Machine-learning estimates, not calculations

## monoclinic NbAs₂(201̄)/hexagonal CaIn₂P₂(0001) interface
ML-r2SCAN+rVV10 results
remark: this method failed a lab check: work of separation
interface separation energy: 1.88 J/m^2